Surrogate-model predictions

Formula, Theory, Work of separation [J/m²]
bcc W(110)/Pd4S(100), ML-r²SCAN+rVV10, 4.97